Learned estimates of DFT results for known or invented materials (not simulated directly)

Within ML-r2SCAN+rVV10 and r2SCAN, Al2CdWSeS5 in Cc is found to have a maximum shear piezoelectric response d_shear of 7.8 pC/N.
Within ML-r²SCAN, Na2ZnGeO4 in Pc is found to have a maximum shear piezoelectric response d_shear of 25.9 pC/N.
Within ML-r2SCAN+U and HSE06, FeMnAsO6 in P42nm is found to have a maximum shear piezoelectric response d_shear of 1.40 pC/N.
Within ML-r²SCAN, AlGaNa2S4 in R3 is found to have a maximum shear piezoelectric response d_shear of 31.8 pC/N.
Within ML-r²SCAN, Sr3MgGe2 in Pmc21 is found to have a maximum shear piezoelectric response d_shear of 11.4 pC/N.
Al4C2SeS in I-4 was studied in ML-r²SCAN, where its maximum shear piezoelectric response d_shear equals 2.10 pC/N.
Within ML-r²SCAN, Tb3WO9B in P63 is found to have a maximum shear piezoelectric response d_shear of 8.4 pC/N.
Within ML-r²SCAN, TaOBr3 in P212121 is found to have a maximum shear piezoelectric response d_shear of 4.2 pC/N.